Learned estimates of DFT results (not first-principles results):

With ML-HSE06+SOC, we obtain for the CdS₁₋ₓSeₓ (x = 0.6875)/In₀.₁₂₅Al₀.₈₇₅As₀.₅Sb₀.₅ heterojunction grown on GaSb(001) (remark: this method failed a lab check) an electron barrier from the first layer into the second of 0.99 eV.

With ML-r2SCAN+rVV10, we obtain for non-crystalline HfSiON (24.4 at.% Hf, 15 at.% Si, 24.2 at.% O and 36.4 at.% N) (remark: a learned potential made the glass) a density of 7.64 g/cm³.

Calculations on R-3m Sb(0001) on P-3m1 CaMg2Sb2(0001), fit 3 with ML-r2SCAN+rVV10 with HSE06 band edges (remark: this method failed a lab check) yield an electron barrier of 1.22 eV.

Calculations on a (001)-oriented surface of Al1 Cr7 Ni20 Si7 (Cm, #8) with ML-r2SCAN yield a work function of 4.58 eV.

With ML-r2SCAN, we obtain for Ca1 Sb10 Si7 (P1, #1) an electronic permittivity of 15.7.

Calculations on the N_O defect in Ge3 O3 Rh2 (R3̄, #148) with ML-DD-RSH-CAM (remark: further charges may be stable) yield a transition level above valence band (+1/0) of 0.01 eV.

With ML-r2SCAN, we obtain for amorphous hafnium silicate with an AgOs metal gate (remark: a learned potential made the glass) a unrelaxed work of separation of 0.39 J/m².

Calculations on Ca3 N8 W1 Zr3 (R3̄m, #166) with ML-r2SCAN yield an electron effective mass of 0.38 electron masses.

Calculations on tetragonal zinc tin arsenide (110)/tetragonal BaAu₂O₄ (112) with ML-r2SCAN+rVV10 with HSE06 band edges yield a valence offset (film less substrate) of 1.51 eV.

With ML-r2SCAN, we obtain for AcMgCuP2 (P3m1) an electron effective mass of 0.49 electron masses.

With ML-r2SCAN, we obtain for Nb6V7 (R-3m) a bulk modulus of 185 GPa.

With ML-HSE06+SOC, we obtain for the ZnₓCd₁₋ₓSe (x = 0.6875)/AlAs₁₋ₓPₓ (x = 0.125) heterojunction grown on InP(001) (remark: this method failed a lab check) an electron barrier from the first layer into the second of 0.32 eV.

Calculations on a (111)-oriented surface of SrSO₄ (strontium sulphate) (Cmcm, #63) with ML-r2SCAN yield a surface energy of 0.44 J/m².

Calculations on a (201)-oriented surface of Pd2 Sn1 Th2 (P4/mbm, #127) with an ML model of the study of adsorption in HSE06+D4 (starting from r2SCAN's structures) yield an adsorption energy of CO by HSE06+D4 of -1.77 eV.

With ML-r2SCAN, we obtain for a (101̄1)-oriented surface of Al18 Co2 Rh9 Y4 (P321, #150) a surface energy of 1.70 J/m².

With ML-r2SCAN, we obtain for As3 Co1 Mo2 (P4mm, #99) a shear modulus of 89 GPa.

Calculations on Zn₂MnV₂O₈·2H₂O (P1̄, #2) with ML-r2SCAN+U yield a hole mass of 12.4 m_e.

With ML-r2SCAN+rVV10 with HSE06 band edges, we obtain for half-Heusler LiAlGe (110)/cubic lead sulfide (100) a valence offset (film less substrate) of 0.93 eV.

With ML-r2SCAN, we obtain for Mo1 Sb2 V5 (P4̄m2, #115) an estimated band gap of 0.00 eV.

With ML-HSE06+SOC, we obtain for the aluminum arsenide/MgS₀.₇₅Se₀.₁₂₅Te₀.₁₂₅ heterojunction grown on GaAs(001) (remark: this method failed a lab check) a hole barrier from the first layer into the second of 1.13 eV.

With ML-RPBE, we obtain for a (001)-oriented surface of Na₂O (sodium monoxide) (C2/m, #12) an adsorption energy of N by RPBE of 2.26 eV.

Calculations on the neutral V_N defect in B1 N5 Sc4 (C2/m, #12) (N-rich) with ML-r2SCAN yield a formation energy of 2.08 eV.

With ML-r2SCAN, we obtain for Eu3CdSb3MoPd5 (P-3m1) a shear modulus of 28.0 GPa.

Calculations on Mn1 O6 Sr2 Te1 (R3, #146) with ML-r2SCAN+U (remark: without LO-TO splitting) yield a highest zone-center phonon of 703 cm⁻¹.

With ML-r2SCAN, we obtain for Na1 O4 S1 Tl1 (P3̄m1, #164) an electron effective mass of 0.77 electron masses.

With ML-r2SCAN+rVV10, we obtain for amorphous As25Sb15Ge13Te47 (remark: a learned potential made the glass) a density of 5.49 g/cm³.

Calculations on K4 Na2 O15 Si6 (C2/c, #15) with ML-r2SCAN (remark: without LO-TO splitting) yield a highest zone-center phonon of 1160 cm⁻¹.

Calculations on rhombohedral LiRhO₂ (101̄4)/ε-GaSe (0001) with ML-r2SCAN+rVV10 with HSE06 band edges yield a valence offset (film less substrate) of 0.08 eV.

With ML-r2SCAN+rVV10, we obtain for C₅H₉LuN₂O₈ (C222₁, #20) a hole mass of 6.1 m_e.

Calculations on a dilute Ti dopant in Cu (copper) (Fm3̄m, #225) with ML-r2SCAN yield a heat of solution from its element of 0.26 eV.

Calculations on Ba1 Ca4 Cu2 Ni1 (C2/c, #15) with ML-r2SCAN+rVV10 yield an estimated band gap of 0.00 eV.

With ML-r2SCAN+rVV10 with HSE06 band edges, we obtain for antifluorite sodium telluride (110)/monoclinic strontium metasilicate (111̄) a valence offset (film less substrate) of 2.99 eV.